Estimated by a model fitted to DFT

We ran surrogate r2SCAN+rVV10 on P4₂/mnm ZnF₂(110)/F4̄3m CdS(110) and found that its work of separation (WoS) is 0.41 J/m2.
We ran surrogate r2SCAN+rVV10 on I41/amd Mo2N(001) on F-43m TaRuSb(110) (remark: this method failed a lab check: work of separation) and found that its work of separation (WoS) is 3.1 J/m2.
We ran surrogate r2SCAN+rVV10 on AgMg(110) on PbWO4(101) (scheelite structure) (remark: this method failed a lab check: a work of adhesion's change between two substrates) and found that its interfacial cleavage energy is 0.81 J/m2.
When P2₁3 PdGa(100)/P6₃/mmc Hf(101̄0) is calculated with surrogate r2SCAN+rVV10, the work of separation (WoS) is 3.8 J/m2.
We ran surrogate r2SCAN+rVV10 on Pm-3m SrZrO3(100) on P63/mmc BN(0001) and found that its work of separation (WoS) is 0.47 J/m2.
We ran surrogate r2SCAN+rVV10 on I4/mmm Pt₂Si(101)/Fm3̄m LaH₂(111) and found that its work of separation (WoS) is 3.29 J/m2.
We ran surrogate r2SCAN+rVV10 on Cm ScAl3N4(010) [wurtzite (11-20)] on Pmc21 AlGaN2(100) [wurtzite (11-20)] and found that its work of separation (WoS) is 4.84 J/m2.
When Im3̄m K(100)/Pnma HfSi(210) is calculated with surrogate r2SCAN+rVV10, the work of separation (WoS) is 0.73 J/m2.